Surrogate-model predictions

formula	theory	remark	work of separation [J/m2]
Pm-3m PdCu3(110) on Pm-3m YMg(100)	estimated r²SCAN+rVV10	-	3.54
CaCu5-type YCo5(10-10) with a NaCl-type TbAs(100) overlayer	estimated r²SCAN+rVV10	-	2.5
SiO2(110) (I-42d) with a sillenite-type Bi12GeO20(100) overlayer	estimated r²SCAN+rVV10	-	1.88
Pnma PtSi(101) on Fm-3m ZrN(100)	estimated r²SCAN+rVV10	-	2.48
orthorhombic YSi(010) with a hexagonal Zn(10-10) overlayer	estimated r²SCAN+rVV10	-	1.94
cubic NiMnSb(111) with a B2 LiTl(110) overlayer	estimated r²SCAN+rVV10	-	1.86
rhombohedral AlF3(11-20) with a cubic GeTe(100) overlayer	estimated r²SCAN+rVV10	-	0.25
hexagonal Hf5Ge3(10-10) with a TaN(10-11) (P-6m2) overlayer	estimated r²SCAN+rVV10	-	3.73
P63/mmc Re(0001) on F-43m AlP(110)	estimated r²SCAN+rVV10	this method failed a lab check: work of separation	2.83
cubic YB6(111) with a TaN(10-10) (P-6m2) overlayer	estimated r²SCAN+rVV10	-	1.71
cubic InP(110) with a delafossite PtCoO2(01-12) overlayer	estimated r²SCAN+rVV10	this method failed a lab check: work of separation	1.48
t-ZrO2(100) with a cubic ScSe(100) overlayer	estimated r²SCAN+rVV10	this method failed a lab check: work of separation	0.98
tetragonal CaO2(001) with a cubic HfC(100) overlayer	estimated r²SCAN+rVV10	this method failed a lab check: work of separation	1.65
hexagonal YSi2(10-11) with an orthorhombic WTe2(001) overlayer	estimated r²SCAN+rVV10	-	0.44
Pm-3m MgPd(110) on Pm-3m YAg(110)	estimated r²SCAN+rVV10	-	2.28
tetragonal AlInP2(001) [zincblende (100)] with a cubic Li2Te(111) overlayer	estimated r²SCAN+rVV10	-	0.71
CsCl-type TiRe(100) with a hexagonal Ti2InN(0001) overlayer	estimated r²SCAN+rVV10	-	5.52
Fm-3m La(111) on R-3m CaCN2(01-12)	estimated r²SCAN+rVV10	this method failed a lab check: work of separation	0.85
Ni(001)/NbB(111)	estimated r²SCAN+rVV10	this method has passed no lab check, and failed one on pairs that react	4.59
cubic La(111) with a CrB-type TaB(010) overlayer	estimated r²SCAN+rVV10	-	3.5
matlockite-type NdOCl(001) with a cubic LiCl(100) overlayer	estimated r²SCAN+rVV10	-	0.21
monoclinic Ni3Sn4(20-1) with a monoclinic MoTe2(001) overlayer	estimated r²SCAN+rVV10	-	0.7
hexagonal NbSe2(0001) with a bct In(110) overlayer	estimated r²SCAN+rVV10	-	0.81
P4/mbm KAlF4(001) on Pnna GeAsSe(001)	estimated r²SCAN+rVV10	-	0.13